# Surrogate-model predictions for real and hypothetical materials

| compound | space group | method | double refraction at long wavelengths |
|---|---|---|---|
| Au$_{2}$Sn$_{4}$O$_{11}$ | Cc, monoclinic | ML-r²SCAN shifted to the HSE06 gap | 0.178 |
| ScGeNbO$_{6}$ | Pca2$_{1}$, orthorhombic | ML-r²SCAN shifted to the HSE06 gap | 0.086 |